Approximate values: calculated results with some random noise added.

Based on approximate HSE06, the migration barrier (in all three dimensions) for iron diffusing interstitially in cubic Sc2O3 (Ia-3, bixbyite, triply positive, unpaired electrons: 5) is estimated at 1.53 eV.
The table lists the approximate HSE06 migration barrier (in all three dimensions) for helium diffusing interstitially in cubic C (Fd-3m, diamond-cubic, net charge 0) as about 2.3 eV.
Note that the approximate HSE06 migration barrier (within the (0 0 1) plane) for vanadium migration by the interstitial mechanism in AlN (P63mc, wurtzite, charge +2, unpaired electrons: 3) (remark: r2SCAN's barrier changed by +0.47 eV from the smaller supercell to the larger, so it may not be converged in the cell's size) is about 2.46 eV.
In approximate r²SCAN, the migration barrier (in all three dimensions) associated with V_Co-mediated Ta_Co diffusion in hexagonal Co (P6_3/mmc, hcp) is 1.10 eV.
Estimated migration barrier (along [0 0 1]) for Cl migration by the interstitial mechanism in GeO2 (P42/mnm, rutile, charge -1) (remark: In r2SCAN a form with the displaced host atom further from the guest, or the host further rearranged, lies up to 0.3 eV below the lowest compact form) (approximate HSE06): 0.33 eV.
Density functional theory with approximate r²SCAN puts the migration barrier (in all three dimensions) for Ge migration by the vacancy mechanism in Si (Fd-3m, diamond-cubic, on Si's site, paired with a vacancy of Si, charge 0) at about 0.65 eV.
